Machine-learning estimates, not calculations

monoclinic HfO2, single Mo atom replacing Hf and As at a site normally held by O side by side
functional: ML-predicted HSE06
binding energy (attraction positive) for As_O(+5) + Mo_Hf(+2) → As_O–Mo_Hf(+7): -1.68 eV

wurtzite GaN (space group P63mc), complex of a C_N substitution and silicon substituting for nitrogen
functional: ML-HSE06
binding energy with pair and constituents neutral: 1.65 eV